Output of a DFT surrogate for real and hypothetical materials (not first-principles results).

We ran ML-r2SCAN on LaPtAuCr2 (P21/m) and found that its predicted VBM–CBM gap is 0.00 eV.
We ran ML-r2SCAN on CoGeZr<sub>2</sub> (No. 11) and found that its shear elastic modulus is 61 GPa.
When the STaTe(001) surface (No. 10) is calculated with ML-vdW-DF3-opt2, the E<sub>vac</sub> − E<sub>F</sub> is 5.07 eV.
When paired Pt-on-Rh and Rh-on-Pt antisites in Hf<sub>6</sub>Pt<sub>16</sub>Rh<sub>7</sub> (No. 225) (charge: 0) is calculated with ML-r2SCAN, the total energy change on exchanging the positions of two nearby atoms is -0.08 eV.